Surrogate-model predictions for materials that may not exist (not calculations):

With ML-r²SCAN, we obtain for Sn5V3O12F (P6_3/m, #176) an effective mass of holes of 2.66 m0.

Calculations on Ge2OS (Pmc2_1, #26) with ML-r2SCAN, averaged at 300 K, over all directions yield an average effective mass of holes of 0.81 m0.

Calculations on Ac2(SiN2)NCl (Cmmm, #65) with ML-r²SCAN yield an effective mass of holes of 1.16 m0.

Calculations on Ta3SeSBr6 (P3m1, #156) with ML-r2SCAN+rVV10 yield an effective mass of holes of 7.8 m0.

Calculations on RbSbO (Pnma) with ML-r²SCAN yield an effective mass of holes of 1.41 m0.

Calculations on Zn(PH2)I (Pmma) with ML-r2SCAN+rVV10 yield an effective mass of holes of 0.81 m0.

With ML-r²SCAN, we obtain for Ba3ZnO4 (Pnma, #62) an effective mass of holes of 3.7 m0.

Calculations on LiHfTcO4 (Imma, #74) with ML-r2SCAN+U yield an effective mass of holes of 2.87 m0.